These calculated values have been blurred a little, so none is exact

With approximate HSE06, we obtain for substitutional N on the O site directly beside substitutional Sc on the Hf site in monoclinic HfO2 a fixed-charge binding energy (q = -2) of -0.88 eV.